Estimated by a model fitted to DFT

| Formula | Functional | Remark | Work of separation [J/m²] |
|---|---|---|---|
| Ti2O(01-11) [P-3m1] deposited on NiSb(10-11) [P63/mmc] | ML-estimated r2SCAN+rVV10 | - | 2.88 |
| TiSi2(010) [Cmcm] deposited on YMg(110) [Pm-3m] | ML-estimated r2SCAN+rVV10 | - | 2.85 |
| Nb2Se(100) [C2/m] deposited on NbC(100) [Fm-3m] | ML-estimated r2SCAN+rVV10 | - | 2.23 |
| CaSnO3(10-14) [R-3] deposited on NdScO3(100) [Pnma] | ML-estimated r2SCAN+rVV10 | - | 2.25 |
| Nb3B4(001) [Immm] deposited on Ca3BiN(100) [Pm-3m] | ML-estimated r2SCAN+rVV10 | this method failed a lab check: work of separation | 1.58 |
| Cmc21 MoP2(010) on Cmcm ScGe(001) | ML-estimated r2SCAN+rVV10 | - | 1.7 |
| InVO4(011) [Cmcm] deposited on CdGeAs2(100) [I-42d] | ML-estimated r2SCAN+rVV10 | - | 1.05 |
| Cu(001)–Ta3N5(011) (pseudobrookite type) interface | ML-estimated r2SCAN+rVV10 | this method failed its lab check | 1.52 |
| P63/mmc Ta2GaC(0001) on Pm-3m HoMg(100) | ML-estimated r2SCAN+rVV10 | - | 3.22 |
| V5Si3(101) [I4/mcm] deposited on SiO2(10-10) [P3221] | ML-estimated r2SCAN+rVV10 | this method failed a lab check: work of separation | 3.16 |
| Nb3Te(110) [Pm-3n] deposited on Nb5Ge3(110) [I4/mcm] | ML-estimated r2SCAN+rVV10 | - | 4.85 |
| RuO2(110) [P42/mnm] deposited on MnPt(001) [P4/mmm] | ML-estimated r2SCAN+rVV10 | - | 3.71 |